Machine-learning estimates for materials that may not exist:

ML-r²SCAN with HSE06 band edges gives AuAl₂ in contact with 3C-SiC(001) (remark: this method failed a lab check) an electron barrier of 0.6 eV.